Estimates for ideal, clean interfaces

compound, theory, remark, result
ZnCN₂ (110) (I-42d) with a FeSn (20-21) (P6/mmm) overlayer, estimated r2SCAN+rVV10, this method failed a lab check: work of separation, work of separation per unit area 0.5 J/m2
SrSn (010) (Cmcm) with a PrB₆ (111) (Pm-3m) overlayer, estimated r2SCAN+rVV10, -, work of separation per unit area 0.9 J/m2
Ga₂O₃ (100) (C2/m) with a SrF₂ (111) (Fm-3m) overlayer, estimated r2SCAN+rVV10, -, work of separation per unit area 0.5 J/m2
SrZn₂P₂ (10-11) (P-3m1) with a MgV₂O₆ (001) (C2/m) overlayer, estimated r2SCAN+rVV10, -, work of separation per unit area 0.6 J/m2
K₂MgH₄ (001) (I4/mmm) with an YSi (001) (Cmcm) overlayer, estimated r2SCAN+rVV10, this method failed a lab check: work of separation, work of separation per unit area 0.6 J/m2
BN (0001) (layered boron nitride structure)/Ca (001) interface, estimated r2SCAN+rVV10, this method failed its lab check, interface separation energy 0.2 J/m2
Na₄OI₂ (001) (I4/mmm) with a BaNbO₃ (100) (Pm-3m) overlayer, estimated r2SCAN+rVV10, this method failed a lab check: work of separation, work of separation per unit area 0.4 J/m2
Fm-3m Ac(110) on R-3m CuAlO2(01-12), estimated r2SCAN+rVV10, this method failed a lab check: work of separation, work of separation per unit area 1 J/m2
TaB (111) (Cmcm) with a Sr₂Nb₅O₉ (001) (P4/mmm) overlayer, estimated r2SCAN+rVV10, -, work of separation per unit area 1.8 J/m2
PbTiO₃ (100) (P4mm) with a LaTe (100) (Fm-3m) overlayer, estimated r2SCAN+rVV10, this method failed a lab check: work of separation, work of separation per unit area 1.4 J/m2
Ba₂HfS₄ (001) (I4/mmm) with a TaB₂ (0001) (P6/mmm) overlayer, estimated r2SCAN+rVV10, this method failed a lab check: work of separation, work of separation per unit area 1.6 J/m2
P-3m1 Sb2Te(0001) on Pm-3n Nb3Au(100), estimated r2SCAN+rVV10, -, work of separation per unit area 2.3 J/m2
NdRhO₃ (100) (Pnma) with a RuO₂ (100) (P4₂/mnm) overlayer, estimated r2SCAN+rVV10, this method failed a lab check: work of separation, work of separation per unit area 2.6 J/m2
LaInO₃ (001) (orthorhombic perovskite structure)/Mo (110) interface, estimated r2SCAN+rVV10, this method failed a lab check: a work of adhesion's change between two substrates, interface separation energy 2.6 J/m2
BeSiN₂ (010) (Pna2₁) with a NdZn (111) (Pm-3m) overlayer, estimated r2SCAN+rVV10, this method failed a lab check: work of separation, work of separation per unit area 2.1 J/m2
P4132 Mo3Al2C(100) on I4/mcm W5Si3(100), estimated r2SCAN+rVV10, -, work of separation per unit area 3.6 J/m2
BaZrO₃ (100) (Pm-3m) with a ZnGa₂O₄ (100) (Fd-3m) overlayer, estimated r2SCAN+rVV10, -, work of separation per unit area 1.9 J/m2
P6/mmm NbB2(10-11) on F-43m ZnTe(110), estimated r2SCAN+rVV10, this method failed a lab check: work of separation, work of separation per unit area 0.9 J/m2
NiSi (210) (MnP structure)/Pt (001) interface, estimated r2SCAN+rVV10, "this method has passed no lab check, and failed one on pairs that react", interface separation energy 4.2 J/m2
SrVO₃ (110) (cubic perovskite structure)/Pt (001) interface, estimated r2SCAN+rVV10, "this method has passed no lab check, and failed one on pairs that react", interface separation energy 1.5 J/m2
Pm-3m TiIr3(100) on Cmmm CdUO4(010), estimated r2SCAN+rVV10, this method failed a lab check: work of separation, work of separation per unit area 2.3 J/m2
Bi₂Ir₂O₇ (110) (Fd-3m) with a DyH₂ (110) (Fm-3m) overlayer, estimated r2SCAN+rVV10, -, work of separation per unit area 3.8 J/m2
Si₃N₄ (10−10) (α-silicon nitride structure)/Ba (110) interface, estimated r2SCAN+rVV10, this method failed its lab check, interface separation energy 2.5 J/m2
ZrGe₂ (010) (Cmcm) with a ZrSi₂ (021) (Cmcm) overlayer, estimated r2SCAN+rVV10, -, work of separation per unit area 2.4 J/m2